Output of a DFT surrogate for materials that may not exist

| formula | symmetry | theory | real part of the dielectric constant at a wavelength of 633 nm |
|---|---|---|---|
| AlFe<sub>8</sub>CoGe<sub>2</sub> | #123 | ML-DFT (r2SCAN) | -3 |
| Bi4CSe3 | I4/mmm | ML-DFT (r2SCAN) | 4 |
| Mg<sub>3</sub>Pt<sub>2</sub>BaGa<sub>3</sub> | #189 | ML-DFT (r2SCAN) | -11 |
| Fe<sub>13</sub>Ga<sub>9</sub> | #12 | ML-DFT (r2SCAN) | -3 |
| Ag5CdSr | P4/mmm | ML-DFT (r2SCAN) | -16 |
| SrIn<sub>4</sub>Sn | #191 | ML-DFT (r2SCAN) | -26 |
| Zr<sub>2</sub>AuGa | #11 | ML-DFT (r2SCAN) | 0 |
| Sr11Ca12Pt21Au6 | Cm | ML-DFT (r2SCAN) | -2 |
| ThMg3Ag2 | P6/mmm | ML-DFT (r2SCAN) | -13 |
| MgTaZn<sub>2</sub> | #123 | ML-DFT (r2SCAN) | 3 |
| BaCu<sub>8</sub>P<sub>2</sub> | #12 | ML-DFT (r2SCAN) | 0 |
| Y<sub>3</sub>Ni<sub>4</sub>Ga<sub>4</sub> | #217 | ML-DFT (r2SCAN) | -2 |
| ZnNbSi2 | P4/mmm | ML-DFT (r2SCAN) | 6 |
| Mg<sub>2</sub>Cu<sub>3</sub>Au | #166 | ML-DFT (r2SCAN) | -14 |
| ZrZnRu | #194 | ML-DFT (r2SCAN) | 3 |
| HfTiAsP | P63mc | ML-DFT (r2SCAN) | 2 |
| Ti<sub>3</sub>TaPd | #12 | ML-DFT (r2SCAN) | -6 |
| Y4CrBi3Te2S5 | Pnc2 | ML-r2SCAN+rVV10 | 5 |
| PrFeB<sub>4</sub> | #55 | ML-DFT (r2SCAN) | 6 |
| Y<sub>2</sub>AlIr<sub>2</sub> | #15 | ML-DFT (r2SCAN) | 1 |
| CaPd2Mg3 | P6/mmm | ML-DFT (r2SCAN) | -12 |
| V<sub>2</sub>AuAl | #123 | ML-DFT (r2SCAN) | 11 |
| YbPd3B | Pm-3m | ML-DFT (r2SCAN) | 3 |
| Zr<sub>5</sub>Co | #123 | ML-DFT (r2SCAN) | -4 |